Q: What does ML-r²SCAN give for the (01-12) facet of Fe2Rh3Cu (P-3m1)?
A: The surface energy γ is 2.21 J m-2.

Task: estimate the ML-r²SCAN result for Sr2Ho3Ir4Si10 (P4/mbm) (remark: 4f levels left out).
Answer: predicted band gap Eg 0.00 eV

Q: What does ML-r²SCAN give for amorphous SiO2–MgO–Al2O3 (43.3 mol% SiO2, 39.8 mol% MgO, 17 mol% Al2O3) (remark: a learned potential made the glass)?
A: The E_form is -2.98 eV/atom.

Q: What does ML-r2SCAN+rVV10 give for Er3Au3Sb4 (I-43d)?
A: The bulk modulus B is 94 GPa.

Q: What does ML-r2SCAN+rVV10 give for monoclinic Y2Si2O7(110)/rhombohedral YF3(10-11) (remark: this method failed a lab check)?
A: The work of separation W_sep is 1.54 J m-2.

Q: What does ML-r2SCAN+rVV10 give for Rb4SrH4S (I4/m)?
A: The E_form is -0.64 eV/atom.

Q: What does ML-HSE06 + SOC give for the ZnS0.3125Te0.6875/AlAs0.6875Sb0.3125 heterojunction, pseudomorphic on Zn0.5625Cd0.4375Se(001) (remark: this method failed a lab check)?
A: The conduction-band edge of AlAs0.6875Sb0.3125 above that of ZnS0.3125Te0.6875 is -0.02 eV.

Q: What does ML-r2SCAN+rVV10 give for the TiAl(101)/Sn-terminated CaSnO3(010) interface (remark: this method failed a lab check)?
A: The work of separation W_sep is 3.39 J m-2.